Estimated by a model fitted to DFT

{"compound": "m-hafnium dioxide", "system": "oxygen-on-hafnium antisite defect complexed with a potassium interstitial defect", "method": "surrogate HSE06", "binding energy (positive if they attract) (O_Hf(-4) + K_i(+1) → O_Hf–K_i(-3)) [eV]": 2.54}
{"compound": "zincblende indium monophosphide", "system": "gallium substituting for phosphorus complexed with a phosphorus vacancy", "method": "surrogate HSE06", "binding energy (positive if they attract) (Fermi level at the valence band's top) [eV]": -0.19}
{"compound": "carbon", "space_group": "Fd-3m", "system": "substitutional aluminum complexed with a nickel interstitial defect", "method": "ML-predicted HSE06", "binding energy (positive if they attract) (Al_C(-1) + Ni_i(0) → Al_C–Ni_i(-1)) [eV]": 0.63}
{"compound": "zincblende zinc monoselenide", "system": "indium substituting for zinc complexed with a zinc vacancy", "method": "surrogate HSE06", "binding energy (positive if they attract) (In_Zn(+1) + v_Zn(-1) → In_Zn–v_Zn(0)) [eV]": 0.57}
{"compound": "monoclinic ZrO2", "space_group": "P21/c", "system": "Si on Zr's site next to W on Zr's site", "method": "ML-predicted HSE06", "binding energy (positive if they attract) (Si_Zr(-1) + W_Zr(-1) → Si_Zr–W_Zr(-2)) [eV]": 0.1}
{"compound": "alpha-quartz SiO2", "space_group": "P3221", "system": "Sc on Si's site next to a vacancy of Si", "method": "surrogate HSE06", "binding energy (positive if they attract) (Sc_Si(-1) + v_Si(0) → Sc_Si–v_Si(-1)) [eV]": 2.14}
{"compound": "antiferrodistortive strontium titanium oxide", "system": "iron substituting for titanium complexed with indium substituting for strontium", "method": "ML-estimated HSE06", "binding energy (positive if they attract) (Fe_Ti(+1) + In_Sr(+1) → Fe_Ti–In_Sr(+2)) [eV]": 0}
{"compound": "hafnium(IV) silicate", "space_group": "I4_1/amd", "system": "carbon substituting for oxygen complexed with tin substituting for hafnium", "method": "ML-predicted HSE06", "binding energy (positive if they attract) (between neutral defects) [eV]": 0.8}
{"compound": "4H-SiC", "space_group": "P63mc", "system": "Mg on Si's site next to O on Si's site", "method": "estimated HSE06", "binding energy (positive if they attract) (Mg_Si(-2) + O_Si(+1) → Mg_Si–O_Si(-1)) [eV]": 1.79}
{"compound": "wurtzite aluminium nitride", "system": "iron substituting for aluminum complexed with magnesium substituting for aluminum", "method": "estimated HSE06", "binding energy (positive if they attract) (Fermi level at the conduction band's bottom) [eV]": -0.5}
{"compound": "zirconium(IV) silicate", "space_group": "I4_1/amd", "system": "silver substituting for zirconium complexed with a fluorine interstitial defect", "method": "ML-estimated HSE06", "binding energy (positive if they attract) (Ag_Zr(0) + F_i(0) → Ag_Zr–F_i(0)) [eV]": 1.35}
{"compound": "alpha-gallium mononitride", "system": "carbon substituting for gallium complexed with a gallium self-interstitial", "method": "ML-estimated HSE06", "binding energy (positive if they attract) (Fermi level at the valence band's top) [eV]": 1}
{"compound": "β-gallia", "space_group": "C2/m", "system": "silver substituting for gallium complexed with germanium substituting for gallium", "method": "ML-HSE06", "binding energy (positive if they attract) (Ag_Ga(+1) + Ge_Ga(+1) → Ag_Ga–Ge_Ga(+2)) [eV]": -0.13}
{"compound": "corundum (aluminium oxide)", "system": "yttrium substituting for aluminum complexed with a lithium interstitial defect", "method": "ML-estimated HSE06", "binding energy (positive if they attract) (Y_Al(0) + Li_i(+1) → Y_Al–Li_i(+1)) [eV]": 0.13}
{"compound": "zinc-blende GaAs", "space_group": "F-43m", "system": "C on As's site next to Mg on Ga's site", "method": "ML-estimated HSE06", "binding energy (positive if they attract) (between neutral defects) [eV]": -0.15}
{"compound": "diamond cubic Si", "space_group": "Fd-3m", "system": "Ge on Si's site next to interstitial Cl", "method": "estimated HSE06", "binding energy (positive if they attract) (between neutral defects) [eV]": -0.05}
{"compound": "zinc-blende GaP", "space_group": "F-43m", "system": "Cu on Ga's site next to interstitial F", "method": "estimated HSE06", "binding energy (positive if they attract) (Cu_Ga(-1) + F_i(-1) → Cu_Ga–F_i(-2)) [eV]": 0}
{"compound": "indium gallium zinc oxide", "space_group": "P2/m", "system": "beryllium substituting for zinc complexed with a zinc vacancy, an ordered alloy", "method": "ML-estimated HSE06", "binding energy (positive if they attract) (Be_Zn(0) + v_Zn(-2) → Be_Zn–v_Zn(-2)) [eV]": 0.17}
{"compound": "cubic Y2O3", "space_group": "Ia-3", "system": "Cd on Y's site next to Cu on Y's site", "method": "ML-HSE06", "binding energy (positive if they attract) (Cd_Y(+1) + Cu_Y(0) → Cd_Y–Cu_Y(+1)) [eV]": 1.1}
{"compound": "bixbyite indium sesquioxide", "space_group": "Ia-3", "system": "chlorine substituting for oxygen complexed with fluorine substituting for oxygen", "method": "ML-HSE06", "binding energy (positive if they attract) (Cl_O(+1) + F_O(+1) → Cl_O–F_O(+2)) [eV]": -0.27}
{"compound": "wurtzite beryllium monoxide", "system": "lutetium substituting for beryllium complexed with titanium substituting for beryllium", "method": "ML-estimated HSE06", "binding energy (positive if they attract) (Lu_Be(+1) + Ti_Be(0) → Lu_Be–Ti_Be(+1)) [eV]": 0.56}
{"compound": "rhombohedral LaAlO3", "space_group": "R-3c", "system": "Y on Al's site next to Y on La's site", "method": "ML-predicted HSE06", "binding energy (positive if they attract) (Y_Al(+1) + Y_La(+1) → Y_Al–Y_La(+2)) [eV]": 0.2}
{"compound": "anatase TiO2", "space_group": "I41/amd", "system": "Lu on Ti's site next to N on O's site", "method": "ML-predicted HSE06", "binding energy (positive if they attract) (Lu_Ti(-1) + N_O(+7) → Lu_Ti–N_O(+6)) [eV]": 0.69}
{"compound": "β-trisilicon tetranitride", "system": "oxygen substituting for nitrogen complexed with zirconium substituting for silicon", "method": "ML-predicted HSE06", "binding energy (positive if they attract) (Fermi level at the conduction band's bottom) [eV]": 0.3}
{"compound": "2H-molybdenum(IV) sulfide", "space_group": "P6_3/mmc", "system": "fluorine substituting for sulfur complexed with rhenium substituting for molybdenum", "method": "surrogate HSE06", "binding energy (positive if they attract) (Fermi level at mid-gap) [eV]": 0.11}
{"compound": "sinoite (disilicon dinitride oxide)", "system": "germanium substituting for silicon complexed with lanthanum substituting for silicon", "method": "ML-estimated HSE06", "binding energy (positive if they attract) (between neutral defects) [eV]": 0.23}
{"compound": "magnesium monoxide", "space_group": "Fm-3m", "system": "indium substituting for magnesium complexed with a magnesium self-interstitial", "method": "estimated HSE06", "binding energy (positive if they attract) (In_Mg(0) + Mg_i(0) + e⁻ → In_Mg–Mg_i(-1)) [eV]": 1.13}
{"compound": "zinc-blende SiGe", "space_group": "F-43m", "system": "Be on Si's site next to interstitial H, an ordered alloy", "method": "ML-predicted HSE06", "binding energy (positive if they attract) (Fermi level at the valence band's top) [eV]": 1.24}
{"compound": "hafnium zirconate", "space_group": "Pc", "system": "arsenic substituting for zirconium complexed with magnesium substituting for hafnium, an ordered alloy", "method": "ML-estimated HSE06", "binding energy (positive if they attract) (As_Zr(+1) + Mg_Hf(-2) → As_Zr–Mg_Hf(-1)) [eV]": 0.64}
{"compound": "cubic boron monoarsenide", "space_group": "F-43m", "system": "titanium substituting for boron complexed with a chromium interstitial defect", "method": "ML-estimated HSE06", "binding energy (positive if they attract) (Ti_B(0) + Cr_i(+1) → Ti_B–Cr_i(+1)) [eV]": 0.68}
{"compound": "hexagonal La2O3", "space_group": "P-3m1", "system": "Ag on La's site next to Sr on La's site", "method": "ML-HSE06", "binding energy (positive if they attract) (Ag_La(-2) + Sr_La(-1) → Ag_La–Sr_La(-3)) [eV]": -0.09}
{"compound": "C-type scandium(III) oxide", "system": "germanium substituting for scandium complexed with nitrogen substituting for oxygen", "method": "ML-HSE06", "binding energy (positive if they attract) (Ge_Sc(+1) + N_O(+4) → Ge_Sc–N_O(+5)) [eV]": -0.29}